Estimates for ideal, clean interfaces

tetragonal LaOCl(001) on a monoclinic SrAl<sub>4</sub>O<sub>7</sub>(110) substrate | ML-estimated r2SCAN+rVV10 | ideal work of separation (W<sub>sep</sub>): 0.44 J/m2
hexagonal PtSn(10-10) on a hexagonal CdSe(11-20) substrate | ML-estimated r2SCAN+rVV10 (remark: this method failed a lab check: work of separation) | ideal work of separation (W<sub>sep</sub>): 0.66 J/m2
Pm-3m LiTl(110) on Fm-3m Cu(100) | ML-estimated r2SCAN+rVV10 | ideal work of separation (W<sub>sep</sub>): 2.09 J/m2
monoclinic YTaO<sub>4</sub>(010) on a rhombohedral Bi<sub>2</sub>Te<sub>3</sub>(0001) substrate | ML-estimated r2SCAN+rVV10 | ideal work of separation (W<sub>sep</sub>): 0.27 J/m2
InSe(0001) [P6<sub>3</sub>/mmc] on a trigonal CaO<sub>2</sub>H<sub>2</sub>(0001) substrate | ML-estimated r2SCAN+rVV10 | ideal work of separation (W<sub>sep</sub>): 0.21 J/m2
Pt(111) on Y2SiO5(−111) (X2 oxyorthosilicate structure) | ML-estimated r2SCAN+rVV10 (remark: this method failed a lab check: a work of adhesion's change between two substrates) | separation work: 1.23 J/m2
Pnma Rb2ZnCl4(010) on R-3m RbTbS2(10-14) | ML-estimated r2SCAN+rVV10 | ideal work of separation (W<sub>sep</sub>): 0.34 J/m2
CrB-type NiB(010) on an orthorhombic PtGe(001) substrate | ML-estimated r2SCAN+rVV10 | ideal work of separation (W<sub>sep</sub>): 2.22 J/m2
tetragonal Nb<sub>3</sub>Si(110) on a hexagonal V<sub>2</sub>AlC(0001) substrate | ML-estimated r2SCAN+rVV10 | ideal work of separation (W<sub>sep</sub>): 5.13 J/m2
hexagonal Ti(10-10) on a hexagonal MgB<sub>2</sub>(10-10) substrate | ML-estimated r2SCAN+rVV10 | ideal work of separation (W<sub>sep</sub>): 5.91 J/m2
Fd-3m Si(100) on Fm-3m HgF2(110) | ML-estimated r2SCAN+rVV10 | ideal work of separation (W<sub>sep</sub>): 4.34 J/m2
cubic YP(100) on a trigonal CaI<sub>2</sub>(0001) substrate | ML-estimated r2SCAN+rVV10 (remark: this method failed a lab check: work of separation) | ideal work of separation (W<sub>sep</sub>): 0.26 J/m2
tetragonal Mo<sub>3</sub>B<sub>2</sub>(201) on a rhombohedral CsGeI<sub>3</sub>(11-20) substrate | ML-estimated r2SCAN+rVV10 (remark: this method failed a lab check: work of separation) | ideal work of separation (W<sub>sep</sub>): 1.51 J/m2
fcc Au(100) on an orthorhombic PtGe(011) substrate | ML-estimated r2SCAN+rVV10 | ideal work of separation (W<sub>sep</sub>): 2.14 J/m2
cubic Pd<sub>3</sub>Sn(100) on a cubic KBr(100) substrate | ML-estimated r2SCAN+rVV10 (remark: this method failed a lab check: work of separation) | ideal work of separation (W<sub>sep</sub>): 0.68 J/m2
anti-ThCr2Si2-type La<sub>2</sub>BiO<sub>2</sub>(103) on a hexagonal Hf(0001) substrate | ML-estimated r2SCAN+rVV10 | ideal work of separation (W<sub>sep</sub>): 2.26 J/m2
Pm-3m HfIr3(111) on Fm-3m PaAs(100) | ML-estimated r2SCAN+rVV10 | ideal work of separation (W<sub>sep</sub>): 3.91 J/m2
fcc Cu(110) on an orthorhombic CaMnO<sub>3</sub>(010) substrate | ML-estimated r2SCAN+rVV10 (remark: this method failed a lab check: work of separation) | ideal work of separation (W<sub>sep</sub>): 2.05 J/m2
hexagonal Tc(0001) on a hexagonal La(0001) substrate | ML-estimated r2SCAN+rVV10 | ideal work of separation (W<sub>sep</sub>): 3.24 J/m2
AlB2-type YSi<sub>2</sub>(11-20) on a hexagonal PtSn(10-10) substrate | ML-estimated r2SCAN+rVV10 | ideal work of separation (W<sub>sep</sub>): 1.2 J/m2
hexagonal La<sub>10</sub>Si<sub>8</sub>O<sub>3</sub>(10-10) on a monoclinic MoO<sub>2</sub>(010) substrate | ML-estimated r2SCAN+rVV10 | ideal work of separation (W<sub>sep</sub>): 1.82 J/m2
Chevrel-phase Mo<sub>3</sub>Te<sub>4</sub>(10-11) on a TiO<sub>2</sub>(110) [P4<sub>2</sub>/mnm] substrate | ML-estimated r2SCAN+rVV10 (remark: this method failed a lab check: work of separation) | ideal work of separation (W<sub>sep</sub>): 0.27 J/m2
fcc Pt(110) on an AlB2-type YSi<sub>2</sub>(10-11) substrate | ML-estimated r2SCAN+rVV10 | ideal work of separation (W<sub>sep</sub>): 4.47 J/m2
rhombohedral Ni<sub>3</sub>C(01-12) on a hexagonal YCu<sub>5</sub>(0001) substrate | ML-estimated r2SCAN+rVV10 | ideal work of separation (W<sub>sep</sub>): 4.28 J/m2
CuAu(101)/rock salt-type VN(001) interface | ML-estimated r2SCAN+rVV10 (remark: this method has passed no lab check, and failed one on pairs that react) | separation work: 1.54 J/m2
NiAs-type RhTe(10-10) on a sulvanite-type Cu<sub>3</sub>TaTe<sub>4</sub>(110) substrate | ML-estimated r2SCAN+rVV10 (remark: this method failed a lab check: work of separation) | ideal work of separation (W<sub>sep</sub>): 0.71 J/m2
L12 NbIr<sub>3</sub>(110) on a cubic Laves phase PrPt<sub>2</sub>(110) substrate | ML-estimated r2SCAN+rVV10 | ideal work of separation (W<sub>sep</sub>): 4.68 J/m2
Fm-3m PtIn2(110) on P63/mcm Hf5Si3(10-10) | ML-estimated r2SCAN+rVV10 | ideal work of separation (W<sub>sep</sub>): 3.07 J/m2
rhombohedral GeTe(11-20) on a chalcopyrite AgGaTe<sub>2</sub>(110) substrate | ML-estimated r2SCAN+rVV10 | ideal work of separation (W<sub>sep</sub>): 0.67 J/m2
hexagonal AuSn(10-10) on a zircon-type CaCrO<sub>4</sub>(101) substrate | ML-estimated r2SCAN+rVV10 (remark: this method failed a lab check: work of separation) | ideal work of separation (W<sub>sep</sub>): 0.63 J/m2
Hf(0001) on TaB(111) (CrB structure) | ML-estimated r2SCAN+rVV10 (remark: this method has passed no lab check, and failed one on pairs that react) | separation work: 4.88 J/m2
antiperovskite Ti<sub>3</sub>InN(100) on a rhombohedral GeTe(11-20) substrate | ML-estimated r2SCAN+rVV10 (remark: this method failed a lab check: work of separation) | ideal work of separation (W<sub>sep</sub>): 2.33 J/m2